Surrogate-model predictions

ferroelectric orthorhombic hafnium oxide, (Sc_Hf + Lu_Hf) complex
functional: estimated HSE06 hybrid DFT
remark: shallow levels aren't counted
trap depth E_c − E_t (+/0): 5.55 eV